A fitted model's guesses for materials that may not exist.

ML-r2SCAN+rVV10 run on a-Ge33Sb19Se48 (remark: a learned potential made the glass) finished: density = 5.0 g/cm³
an ML model of the study of a defect (r2SCAN, against HSE06's band edges) run on Bi4O4Se3 [Amm2], substitutional arsenic on the selenium site (As_Se) (remark: further charges may be stable) finished: defect's formation energy in mid-gap, under the growth that favours it = 2.6 eV
ML-r2SCAN with HSE06 band edges run on YMg2Cr3S8 [R-3m], S vacancy, in the growth that favours it most (remark: further charges may be stable) finished: formation energy with Fermi level in mid gap = 1.8 eV
an ML model of a dielectric-dependent hybrid + SOC run on LaGa0.75Sc0.25O3/SrSnO3 on K0.5Ag0.5TaO3(001) (remark: this method failed a lab check) finished: electron barrier from the first layer into the second = -2.6 eV
ML-r2SCAN run on Cr3Hg18K6NiSn3 [Pmma] finished: estimated band gap = 0.0 eV
ML-r2SCAN run on CoMn2PtSi2Ti2 [P-4m2] finished: shear modulus = 123 GPa
an ML model of the study of adsorption in HSE06+D4 (starting from r2SCAN's structures) run on Bi2C4Rh5(010) [Fmmm] finished: adsorption energy of H by HSE06+D4 = -0.3 eV
ML-r2SCAN run on Ti2Ga3 on a Si(001) substrate, with Be segregation finished: interface energy = 0.9 J/m²
ML-r2SCAN run on Ni3B on a ZnSe(110) substrate finished: interface energy = 1.6 J/m²
ML-r2SCAN run on N3ScW2 [P3m1] finished: energy of formation = -1.0 eV per atom
ML-r2SCAN+rVV10 with HSE06 band edges run on CaTiO3(010) [Pnma]/MoSe2(0001) [P63/mmc] finished: valence offset (film less substrate) = -1.7 eV
ML-r2SCAN run on Ca6Hf3Zr3WO20 [Cc] finished: energy of formation = -3.4 eV per atom
ML-r2SCAN on a learned potential's paths run on Al2BN3 [Pm], nitrogen vacancy hopping, ion charge: -3, path: the easiest finished: migration barrier = 2.4 eV
ML-r2SCAN run on fcc palladium, dilute limit of Ta doping finished: heat of solution from its element = -2.9 eV
ML-r2SCAN run on As3Be3Gd [Cm], at 300 K finished: isotopically pure lattice thermal conductivity = 8 W/(m K)
ML-r2SCAN+rVV10 run on Na2OS3U [Immm] finished: mean electron mass = 6 electron masses